{"formula": "Sc2Nb3Ge4(001) slab", "sg": "P2_1/c, No. 14", "xc": "ML-r2SCAN", "surface energy γ [J m⁻²]": 1.96}